Predictions of a model fitted to DFT for known or invented materials (not simulated directly)

Calculations on O vacancy in MgSiO3 (C2/c) (in the growth that favours it most) with ML-r2SCAN with HSE06 band edges (remark: further charges may be stable) yield a formation energy for E$_{F}$ in the middle of the band gap of 1.4 eV.